Task: estimate the ML-r2SCAN+rVV10 result for Na(100) (Im-3m)/NdB3O6(10-1) (C2/c) (remark: this method failed a lab check).
Answer: work of separation 0.37 J/m²

Task: estimate the ML-r2SCAN+rVV10 result for BeSe(110) (F-43m)/AlSb(110) (F-43m), fit 3 (remark: this method failed a lab check).
Answer: work of separation 0.28 J/m²

Task: estimate the ML-r2SCAN+rVV10 result for PdSe(100) (P4_2/mbc)/AuZn(111) (Pm-3m) (remark: this method failed a lab check).
Answer: work of separation 1.66 J/m²

Q: What does ML-r2SCAN+rVV10 give for Pm-3m SrTiO3(100) on Im-3m V(100) (remark: this method failed a lab check)?
A: The work of separation is 3.66 J/m².

Task: estimate the ML-r2SCAN+rVV10 result for CuInSe2(101) (I-42d)/AlGaAs2(100) (P-4m2) [zincblende (110)] (remark: this method failed a lab check).
Answer: work of separation 0.95 J/m²

Q: What does ML-r2SCAN+rVV10 give for PtSi(011) (Pnma)/K(111) (Im-3m) (remark: this method failed a lab check)?
A: The work of separation is 1.38 J/m².

Q: What does ML-r2SCAN+rVV10 give for PdGa(100) (P2_13)/Na(100) (Im-3m) (remark: this method failed a lab check)?
A: The work of separation is 1.23 J/m².

Q: What does ML-r2SCAN+rVV10 give for Ta(110) (Im-3m)/ZrCoBi(100) (F-43m) (remark: this method failed a lab check)?
A: The work of separation is 3.48 J/m².

Q: What does ML-r2SCAN+rVV10 give for BAsO4(100) (I-4)/LaOF(100) (P4/nmm), fit 2 (remark: this method failed a lab check)?
A: The work of separation is 0.33 J/m².

Q: What does ML-r2SCAN+rVV10 give for NdS(100) (Fm-3m)/K2O(111) (Fm-3m) (remark: this method failed a lab check)?
A: The work of separation is 0.30 J/m².

Task: estimate the ML-r2SCAN+rVV10 result for P4/mmm TiAlN2(001) [rock salt (100)] on Pmc21 AlGaN2(010) [wurtzite (10-10)] (remark: this method failed a lab check).
Answer: work of separation 2.25 J/m²

Q: What does ML-r2SCAN+rVV10 give for K2Te(110) (Fm-3m)/ZnGa2O4(100) (Fd-3m), fit 2 (remark: this method failed a lab check)?
A: The work of separation is 1.16 J/m².

Task: estimate the ML-r2SCAN+rVV10 result for Fd-3m SrPd2(100) on P63/mmc WSe2(0001) (remark: this method failed a lab check).
Answer: work of separation 0.93 J/m²

Task: estimate the ML-r2SCAN+rVV10 result for P63/mmc Ru(0001) on I4/mmm TiGa3(112) (remark: this method failed a lab check).
Answer: work of separation 4.69 J/m²

Task: estimate the ML-r2SCAN+rVV10 result for Ta(110) (Im-3m)/PtCoO2(0001) (R-3m) (remark: this method failed a lab check).
Answer: work of separation 6.96 J/m²

Task: estimate the ML-r2SCAN+rVV10 result for R-3 CaMgC2O6(10-14) on Pnma PbBr2(001) (remark: this method failed a lab check).
Answer: work of separation 0.40 J/m²